Values estimated by a neural network for real and hypothetical materials.

Task: estimate the ML-r2SCAN result for the (100) surface of La6ZnCd2O12 (space group P21/c) (from the bulk band edges).
Answer: ionization potential 4.90 eV